Estimates from a network trained on simulations for real and hypothetical materials

B4H9N in P21/c
functional: ML-r2SCAN+rVV10
predicted energy gap: 5.7 eV

Zn11PbS12 in R3m
functional: ML-HSE06 with spin-orbit coupling where it matters
effective mass of electrons: 0.3 m_e

TmZr2Pb in Cmcm
functional: ML-r²SCAN
remark: 4f levels left out
predicted energy gap: 0.0 eV

Zr3In/c-BN(001) interface
functional: ML-r²SCAN
interface energy E_int: 2.0 J m⁻²

amorphous silicon-carbon-hydrogen (9 at.% Si, 78 at.% C and 13 at.% H, density 2.959 g/cm³)
functional: ML-r2SCAN+rVV10
remark: a learned potential made the glass
elastic modulus: 480 GPa

a-Al0.41Si0.24Ti0.18Nb0.17O1.88
functional: ML-r2SCAN+rVV10
remark: a learned potential made the glass
elastic modulus: 100 GPa

ZnCdB2As4 in I-42m
functional: ML-r2SCAN+rVV10
B0: 89 GPa

Lu2YN3 in Immm
functional: ML-r²SCAN
predicted energy gap: 0.4 eV

film of rhombohedral KLaO2(0001) on cubic ruthenium aluminide (100)
functional: ML-r2SCAN+rVV10
remark: this method failed a lab check
W_sep: 0.5 J m⁻²

a-Hf0.6Ta0.28W0.12O2.26
functional: ML-r2SCAN+rVV10
remark: a learned potential made the glass
mass density: 8.3 g/cm3

V3Ge on Si(110)
functional: ML-r²SCAN
interface energy E_int: 0.5 J m⁻²

Zn2GdSiAs in I4/mmm
functional: ML-PBEsol
intrinsic resistivity at 300 K: 38 uOhm cm

gallium antimonide/Al0.25Ga0.75As0.1875Sb0.8125 grown on GaSb(001)
functional: ML-HSE06 with spin–orbit coupling
remark: this method failed a lab check
valence band discontinuity ΔEv (positive if higher in the first layer): 0.1 eV

a-S0.59Sb0.27Ge0.14
functional: ML-r2SCAN+D3
remark: a learned potential made the glass
energy of formation: -0.2 eV atom⁻¹

InCd3NS3 (010) surface in Pmn21
functional: ML-r2SCAN+rVV10
specific surface energy: 0.6 J m⁻²

K5PaO5 in C2/m, (20-1) surface, from the bulk band edges
functional: ML-HSE06
ionization potential: 2.9 eV

PtNi7CoNa3O18 in Pmm2
functional: ML-r²SCAN
predicted energy gap: 0.2 eV

R-3c InF3(10-14) on Pnma Sb2S3(100)
functional: ML-r2SCAN+rVV10
remark: this method failed a lab check
W_sep: 0.6 J m⁻²

crystalline vanadium nitride/amorphous alumina stack, with 7 interfacial O atoms per nm²
functional: ML-r²SCAN
remark: a learned potential made the glass
rigid work of separation: 2.9 J m⁻²

silver niobate/lead titanate grown on AgNb0.75Sb0.25O3(001)
functional: an ML model of a dielectric-dependent hybrid with spin–orbit coupling
remark: this method failed a lab check
valence band discontinuity ΔEv (positive if higher in the first layer): -0.3 eV

InRhNi2B in P4/mmm
functional: ML-r²SCAN
plasma frequency: 3.7 eV

K2Ti3O7 in P21/m
functional: ML-r²SCAN
electronic contribution to the dielectric constant: 4.0

AlLa3O6 (21-34) surface in R-3, from the bulk band edges
functional: ML-r²SCAN
ionization potential: 4.5 eV

Au3P11 in Cm
functional: ML-r²SCAN
κL (avg., isotopically pure, 300 K, r2SCAN-BTE): 0.9 W/m·K